These calculated values have been blurred a little, so none is exact.

Our approximate DFT-r2SCAN estimate of the energy to transfer the dopant from the InP interior to the interface for the fluorine interstitial at the interface between In0.5Ga0.5As and the InP(001) substrate (sheet concentration of 0.72×10¹⁴ atoms/cm²) is -0.11 eV.
Next is the complex formed by substitutional Fe on the Ga site and substitutional C on the O site (Fe_Ga–C_O) in monoclinic Ga2O3, where approximate DFT-HSE06 puts the metastable E_CBM - E(2+/1+) at 1.7 eV.
Based on approximate DFT-r2SCAN, the energy required to form a vacancy for vacancy-mediated Zr diffusion on the Cu sublattice in fcc Cu is estimated at 0.9 eV.
The valence band offset (Si relative to ZrSe3) for Fd-3m Si(110) on P21/m ZrSe3(001), according to approximate r2SCAN+rVV10 with HSE06 band edges, is about 0.57 eV.
With the approximate DFT-r2SCAN functional, the E(1-/2-) - E_VBM for the complex formed by the As vacancy and substitutional Si on the Al site (V_As–Si_Al) in zinc-blende AlAs (F-43m, no. 216) (remark: Si_Al–v_As(-2) can rearrange into a lower defect; Si_Al–v_As can rearrange into a lower defect; at or just beyond a band edge in HSE06) works out to 1.9 eV.
With the approximate DFT-HSE06 functional, the metastable donor ionization energy (1+/0) for the complex formed by substitutional N on the O site and substitutional Ge on the In site (N_O–Ge_In) in bixbyite In2O3 works out to about 1.5 eV.
In the case of Ga_Ge or Ga_Si at the Si0.5Ge0.5/Si(110) interface (sheet concentration of 1.19×10¹⁴ atoms/cm²) (remark: the alloy is an ordered stand-in), the energy to transfer the dopant from the Si0.5Ge0.5 interior to the interface from approximate DFT-HSE06 is about 0.04 eV.
The value we adopt for the approximate DFT-r2SCAN upper-bound migration energy E_m parallel to the (1 0 0) plane of Sn interstitial migration in θ-Al2O3 (q=+4) (remark: r2SCAN's barrier changed by +0.51 eV from the smaller supercell to the larger, so it may not be converged in the cell's size; In r2SCAN a form with the displaced host atom further from the guest, or the host further rearranged, lies up to 0.4 eV below the lowest compact form; The r2SCAN search in 100 sites also met a path whose top is at only about 1.6 eV) is about 2.9 eV.
Result for vacancy-mediated Re diffusion on the Al sublattice in fcc Al (remark: The lowest form has the vacancy as far from the guest as the definition allows, so they may repel, and be kept together only by the definition), approximate DFT-r2SCAN level, max. E_TS over solute jumps: about 3.0 eV.
For a system consisting of Se in place of Ge or Si at the interface of Si0.5Ge0.5 on Si(001) (0.84×10¹⁴ per cm²) (remark: the alloy is an ordered stand-in), the approximate DFT-r2SCAN energy to transfer the dopant from the Si0.5Ge0.5 interior to the interface is about -0.07 eV.
The value we adopt for the approximate DFT-HSE06 segregation energy from bulk Si of interstitial lithium at the interface of germanium grown on (111)-oriented silicon (sheet concentration of 1.95×10¹⁴ atoms/cm²) is 0.08 eV.
We report the approximate DFT-HSE06 E_CBM - E(0/1-) for B on Si's site next to B on Si's site in beta-Si3N4 (P63/m) (remark: the host may rearrange around B_Si–B_Si(0)) as 4.31 eV.
